Estimates for ideal, clean interfaces

compound, functional, remark, work of separation [J/m²]
I4/mmm Sr4P2O(001) on P-31m CdAs2O6(10-12), ML-predicted r²SCAN+rVV10, -, 2.27
hexagonal Ti2AlC(0001) grown on cubic MgAu(111), ML-predicted r²SCAN+rVV10, -, 3.26
cubic TiRu(111) grown on D03 LaMg3(110), ML-predicted r²SCAN+rVV10, -, 3.32
P-6m2 WC(10-10) on Pm-3n V3Si(110), ML-predicted r²SCAN+rVV10, -, 5.49
Y(0001) on Sn-ended Zr2SnC(0001) (211 MAX structure), ML-predicted r²SCAN+rVV10, "this method has passed no lab check, and failed one on pairs that react", 3.03
C40 TaGe2(10-10) grown on fcc Pt(111), ML-predicted r²SCAN+rVV10, -, 4.06
R-3m Tl2O(0001) on C2/c ZnSiO3(100), ML-predicted r²SCAN+rVV10, -, 0.79
P63/mmc Er(10-11) on I4/mmm La2O2Te(103), ML-predicted r²SCAN+rVV10, this method failed a lab check: work of separation, 1.52
cubic TiW(100) [bcc (100)] grown on cubic TbHg(100), ML-predicted r²SCAN+rVV10, -, 2.98
trigonal V6C5(0001) grown on β-Ta2N(0001), ML-predicted r²SCAN+rVV10, -, 7.1
orthorhombic PtGe2(010) grown on cubic LaZn(110), ML-predicted r²SCAN+rVV10, -, 2.41
cubic Fe(110) grown on Heusler Co2MnGe(100), ML-predicted r²SCAN+rVV10, -, 5.09